ML estimates for known or invented materials.

ML-r²SCAN with HSE06 band edges run on monoclinic K3ScF6 (potassium scandium fluoride) [P21/c, monoclinic], Se-on-F substitution (Se_F) (remark: further charges may be stable) finished: (1+/0) level relative to the valence band maximum = 3.87 eV
ML-HSE06+SOC run on GaSb/Al0.5625Ga0.4375As0.4375Sb0.5625 heterojunction on a (001) GaSb substrate (remark: this method failed a lab check) finished: conduction band lineup (Al0.5625Ga0.4375As0.4375Sb0.5625 measured from GaSb) = 0.14 eV
ML-r²SCAN+rVV10 run on non-crystalline Zr0.61La0.24Hf0.15O0.752N0.752 (remark: a learned potential made the glass) finished: formation energy relative to the pure elements = -2.66 eV per atom
ML-r2SCAN run on monoclinic Zr2V3As5 (zirconium vanadium arsenide) [C2/m, monoclinic], (010) slab finished: vacuum work function = 4.42 eV
ML-r2SCAN run on non-crystalline 77Al2O3·23SiO2 (remark: a learned potential made the glass) finished: estimated bandgap with tail states = 4.22 eV
an ML model of the study of a defect (r²SCAN, against HSE06's band edges) run on tetragonal AgCuAl2S4 (silver copper aluminum sulfide) [I-4, tetragonal], H interstitial defect (H_i) (remark: further charges may be stable) finished: mid-gap defect formation energy in the most favourable chemical-potential limit = 1.89 eV
an ML model of a dielectric-dependent hybrid+SOC run on KNbO3/SrZr0.75Hf0.25O3 on PbHfO3(001) (remark: this method failed a lab check) finished: conduction band lineup (SrZr0.75Hf0.25O3 measured from KNbO3) = 2.59 eV
an ML model of a dielectric-dependent hybrid+SOC run on β-Al0.25In0.5Ga1.25O3/β-In0.25Ga1.75O3 on β-Al0.25In0.25Ga1.5O3(010) (remark: this method failed a lab check) finished: conduction band lineup (β-In0.25Ga1.75O3 measured from β-Al0.25In0.5Ga1.25O3) = 0.05 eV